Rough figures, taken from calculations and perturbed at random.

With approximate HSE06+SOC, the energy change on segregation from the bulk for In for Si in the film (site 1, with 2 Mo and 2 Si as neighbours) at a contact of amorphous Mo0.33Si0.67 on Si, sample 3 is -2.04 eV.
The predicted E<sub>CBM</sub> - E(-2/-1) for a complex of La substituting for Hf and an O vacancy (LaHf–VO) in monoclinic hafnium dioxide (P2<sub>1</sub>/c, monoclinic), using approximate HSE06, is about 0.66 eV.
The approximate HSE06 E(-1/0) - E<sub>VBM</sub> for a complex of Sr substituting for La and an O vacancy (SrLa–VO) in rhombohedral perovskite lanthanum aluminum oxide is about 4.33 eV.
For In2Se3-oct/HfSeS bilayer, the CBO (In<sub>2</sub>Se<sub>3</sub>-oct − HfSeS) at the approximate r2SCAN+rVV10 with HSE06 band edges level of theory is about -0.80 eV.
Next is V<sub>O</sub>-mediated C<sub>O</sub> diffusion in HfO<sub>2</sub> (hafnium dioxide) (Pca2<sub>1</sub>, orthorhombic, polar orthorhombic, charge state -2), where approximate r2SCAN puts the upper limit of the migration energy for three-dimensional diffusion at 3.1 eV.
The table lists the approximate r2SCAN+rVV10 with HSE06 band edges barrier height Φ<sub>Bn</sub> for the Co (0001)/C (111) (diamond structure) interface as about 4.1 eV.
The approximate HSE06 complex binding energy (neutral defects, positive = bound) for a complex of Hf substituting for Ga and an O vacancy (HfGa–VO) in monoclinic gallia is about -0.30 eV.
The CBO (SnS − In<sub>2</sub>Se<sub>3</sub>-down) for SnS/In2Se3-down bilayer, according to approximate r2SCAN+rVV10 with HSE06 band edges, is about 1.13 eV.
Going by approximate r2SCAN, the complex binding energy ((Zn<sub>Si</sub>–Si<sub>i</sub>)<sup>•</sup> from Zn<sub>Si</sub>′ + Si<sub>i</sub><sup>••</sup>, positive = bound) for Zn on Si's site next to interstitial Si in diamond cubic Si (Fd-3m) (remark: Zn_Si–Si_i(+1) has rearranged away from the named sites) should be about 3.48 eV.
The approximate HSE06 data give the site-energy difference ΔE (AlN interior − GaN interior) for interfacial Be occupying Al or Ga lattice sites in the AlN/GaN(0001) heterostructure (2.85×10¹⁴ per cm²) as about -0.1 eV.
Here the three-dimensional migration energy for V<sub>P</sub>-mediated N<sub>P</sub> diffusion in GaP (gallium(III) phosphide) (charge state +1) (remark: At the lowest form or the saddle a carrier is only weakly bound, and spreads over much of the supercell) is given by approximate HSE06 as about 2.9 eV.
In the approximate r2SCAN+rVV10 description of LaRh<sub>2</sub> (100) [Fd-3m]/RuS<sub>2</sub> (100) [Pa-3] (remark: this method failed a lab check: work of separation), the work per unit area to separate the interface into two free surfaces is about 2.91 J m-2.
For V<sub>Al</sub>-mediated Ca<sub>Al</sub> diffusion in AlN (aluminium nitride) (charge state -4) (remark: The guest and the vacancy have formal charges of one sign, so they may repel, and be kept together only by the definition), approximate HSE06 gives the highest TS energy among impurity hops as 0.96 eV.
With the approximate r2SCAN functional, the segregation energy from bulk Si for Ga in place of Ge or Si at the interface of Si on Si0.75Ge0.25(001) (1.66×10¹⁴ per cm²) (remark: the alloy is an ordered stand-in) works out to -0.2 eV.
With exchange and correlation described by approximate r2SCAN, the highest TS energy among impurity hops for N migration by the vacancy mechanism in LaAlO3 (R-3c, rhombohedral, on O's site, paired with a vacancy of O, charge +1) is about 1.3 eV.
We consider substitutional Sb on the P site at the In<sub>0.5</sub>Al<sub>0.5</sub>P/In<sub>0.5</sub>Ga<sub>0.5</sub>P(001) interface (1.55×10¹⁴ per cm²), for which the approximate r2SCAN site energy when replacing phosphorus in the interior of In<sub>0.5</sub>Ga<sub>0.5</sub>P, with the main interface site taken as zero is about -0.02 eV.
